Estimates for ideal, clean interfaces

* Fd-3m LiGa(110) on Pm-3m LaAlO3(110): ML-predicted r²SCAN+rVV10 (remark: this method failed a lab check: work of separation) work of separation per unit area 1.25 J/m²
* hexagonal AuSn (10-11) on top of antiperovskite Ti3AlC (100): ML-predicted r²SCAN+rVV10 work of separation per unit area 2.56 J/m²
* tetragonal CoPt (001) on top of orthorhombic CrB (021): ML-predicted r²SCAN+rVV10 work of separation per unit area 6.23 J/m²
* Cu3Au (111)–Ti-terminated TiB2 (0001) (aluminium diboride type) interface: ML-predicted r²SCAN+rVV10 (remark: this method has passed no lab check, and failed one on pairs that react) interface separation energy 4.24 J/m²
* orthorhombic ZrSi (010) on top of fcc Cu (110): ML-predicted r²SCAN+rVV10 work of separation per unit area 2.77 J/m²
* orthorhombic V3B4 (110) on top of hexagonal Ti (10-10): ML-predicted r²SCAN+rVV10 work of separation per unit area 4.91 J/m²
* orthorhombic VB (010) on top of cubic MgRh2O4 (110): ML-predicted r²SCAN+rVV10 (remark: this method failed a lab check: work of separation) work of separation per unit area 4.63 J/m²
* tetragonal Nb3B2 (100) on top of zinc-blende ZnTe (110): ML-predicted r²SCAN+rVV10 (remark: this method failed a lab check: work of separation) work of separation per unit area 1.84 J/m²
* eulytite-type Bi4Ge3O12 (110) on top of orthorhombic YAlO3 (100): ML-predicted r²SCAN+rVV10 work of separation per unit area 1.7 J/m²
* orthorhombic InPO4 (011) on top of orthorhombic MgTi2O5 (110): ML-predicted r²SCAN+rVV10 work of separation per unit area 1.19 J/m²
* cubic Ge (100) on top of defect chalcopyrite ZnAl2Te4 (100): ML-predicted r²SCAN+rVV10 work of separation per unit area 0.94 J/m²
* rhombohedral PdCoO2 (01-12) on top of tetragonal TiAlN2 (001) [rock salt (100)]: ML-predicted r²SCAN+rVV10 work of separation per unit area 3.19 J/m²
* cubic YZn (100) on top of rhombohedral RbErS2 (10-14): ML-predicted r²SCAN+rVV10 (remark: this method failed a lab check: work of separation) work of separation per unit area 1.29 J/m²
* P63/mmc Nd(0001) on Fm-3m HfN(100): ML-predicted r²SCAN+rVV10 work of separation per unit area 1.89 J/m²
* tetragonal Nb3Si2 (111) on top of tetragonal TiAl (101): ML-predicted r²SCAN+rVV10 work of separation per unit area 3.68 J/m²
* hexagonal Tb (0001) on top of B2 VTc (110): ML-predicted r²SCAN+rVV10 work of separation per unit area 3.58 J/m²
* L21 Co2MnAl (100) on top of cubic InP (100): ML-predicted r²SCAN+rVV10 (remark: this method failed a lab check: work of separation) work of separation per unit area 2.97 J/m²
* cubic TiRu (110) on top of orthorhombic BaNb2O6 (010): ML-predicted r²SCAN+rVV10 (remark: this method failed a lab check: work of separation) work of separation per unit area 1.81 J/m²
* cubic KMgF3 (110) on top of orthorhombic AlInN2 (100) [wurtzite (11-20)]: ML-predicted r²SCAN+rVV10 work of separation per unit area 1.47 J/m²
* tetragonal Pt3Ge (211) on top of cubic TbHg (110): ML-predicted r²SCAN+rVV10 work of separation per unit area 3.32 J/m²
* hexagonal Tc (0001) on top of orthorhombic PtGe2 (010): ML-predicted r²SCAN+rVV10 work of separation per unit area 3.13 J/m²
* cubic GaAs (111)B on top of trigonal Nd2O2S (0001): ML-predicted r²SCAN+rVV10 work of separation per unit area 1.01 J/m²
* monoclinic Ni3Sn4 (001) on top of hexagonal C (0001): ML-predicted r²SCAN+rVV10 work of separation per unit area 0.39 J/m²
* fcc Cu (100) on top of monoclinic Sc2Si2O7 (110): ML-predicted r²SCAN+rVV10 (remark: this method failed a lab check: work of separation) work of separation per unit area 0.78 J/m²